crystal	symmetry	method	ρλ [×10⁻¹⁶ Ω m²]
RhGaCu6	P4/mmm	ML-r2SCAN	10.1
V3Pt2Ga	#123	ML-r2SCAN	14.5
SrPd2ZnPt	#166	ML-r2SCAN	31.1
LaIrGa4	#11	ML-r2SCAN	20.7
BaUAlGe2	#119	ML-r2SCAN	59.0
ordered Ba2.5Sr1.5YAl1.5Ga2.5Cu	#160	ML-r2SCAN+rVV10	52.1
Ti3CoSe6	R-3	ML-r2SCAN	37.0
YCo4B4	#86	ML-r2SCAN	35.9